Surrogate-model predictions

zinc-blende SiGe, C_Si-In_Ge complex, an ordered alloy; surrogate HSE06; binding energy for all-neutral constituents 0.52 eV
zinc-blende GaAs (F-43m), complex of a K atom occupying a Ga site and an extra, interstitial H atom; ML-estimated HSE06; binding energy associated with K_Ga(0) + H_i(+1) → K_Ga–H_i(+1) 0.87 eV
wurtzite AlN, substitutional Fe on the Al sublattice next to a P atom occupying an Al site; ML-estimated HSE06; binding energy of the -3 complex -0.13 eV
4H-SiC, single Sn atom replacing Si in the first coordination shell of Mg occupying one Si site; estimated HSE06; binding energy (positive if they attract) (Mg_Si(-2) + Sn_Si(0) → Mg_Si–Sn_Si(-2)) -0.09 eV
diamond (carbon), defect pair of vanadium at an interstitial site and substitutional Sn; ML-HSE06 hybrid DFT; E_b (Sn_C^{0} + vanadium_i^{0} → (Sn_C–vanadium_i)^{0}, > 0 is attractive) 1.42 eV
silicon, Pt_Si substitution next to interstitial silicon; ML-estimated HSE06; binding energy, neutral complex from neutral partners 2.51 eV
monoclinic HfO2 (P21/c), one Y atom in place of a host Hf atom next to the S_O substitutional defect; ML-estimated HSE06; binding energy for S_O(-1) + Y_Hf(-1) → S_O–Y_Hf(-2) 0.11 eV
wurtzite GaN (P63mc), complex of Hf at a Ga site and substitutional Li on the Ga sublattice; ML-predicted HSE06; pair binding energy at total charge -1 1.19 eV
rhombohedral LaAlO3 (R-3c), Re_Al-V_La complex; ML-predicted HSE06; equilibrium binding energy at the conduction band's bottom -0.29 eV
anatase TiO2 (I41/amd), single Lu atom replacing Ti in the first coordination shell of substitutional Cl on the O site; ML-estimated HSE06; binding energy (positive if they attract) (Fermi level at the host's own trapped hole's level) -0.03 eV
zinc-blende InP, Cd_In-Ga_P complex; ML-estimated HSE06; stabilization energy of the pair in Cd_In(-1) + Ga_P(+1) → Cd_In–Ga_P(0) 0.77 eV
InGaZnO4 (P2/m), S_O-Sn_Ga pair, an ordered alloy; surrogate HSE06; binding energy of the neutral pair -0.01 eV